These calculated values have been blurred a little, so none is exact.

In the approximate r2SCAN description of the Al₀.₂₅Ga₀.₇₅N/GaN(0001) heterostructure with an interfacial N atom replaced by Sb (2.85×10¹⁴/cm²), the E(N site, 2nd GaN atomic layer) − E(main interface site) is about 0.1 eV.
For a vacant Zr site (VZr) in zircon (ZrSiO₄), approximate HSE06 gives the metastable triple acceptor level (2-/3-) below Ec as about 4.36 eV.
Our approximate r2SCAN with HSE06 band edges estimate of the p-type barrier height for the Y–AlN(101̄0) interface (remark: this method failed its lab check) is about 3.54 eV.
Property: valence band offset ΔEv (positive if lower in In₀.₃₁₂₅Ga₀.₆₈₇₅As); system: AlAs/In0.3125Ga0.6875As on GaAs(001); approximate HSE06 + spin-orbit coupling value: -0.7 eV.
For a P–P defect pair (PSi–PSi) in quartz (SiO₂) (P3₂21, trigonal) (remark: the host may rearrange around P_Si–P_Si(-2)), we find the approximate r2SCAN metastable double acceptor level (-/2-) above Ev to be about 5.11 eV.
For the dopant segregation energy (interface minus Ge bulk) for interstitial Na at the Si₀.₅Ge₀.₅/Ge(001) interface (1.55×10¹⁴/cm²) (remark: the alloy is an ordered stand-in), the approximate r2SCAN value is -0.13 eV.
Approximate r2SCAN with hybrid band edges predicts the valence band offset ΔEv (positive if lower in Ga₀.₈Mg₀.₂O₁.₀₂N₀.₂₅) for the 4H-SiC/Ga₀.₈Mg₀.₂O₁.₀₂N₀.₂₅ interface (remark: a learned potential made the glass) to be about 1.70 eV.
With the approximate HSE06 functional, the metastable acceptor level (0/-) above Ev for F replacing O (FO) in α-Al₂O₃ works out to 7.11 eV.
For the association energy for Fermi energy at the valence band edge (positive means attraction) of a Mg–Li defect pair (Mg_Si–Liᵢ) in alpha-quartz SiO₂ (P3₂21, trigonal) (remark: the host may rearrange around Mg_Si–Li_i(+2); the host may rearrange around Mg_Si(+1); a lower state of Mg_Si(+1) may be missing), approximate HSE06 yields about -0.1 eV.
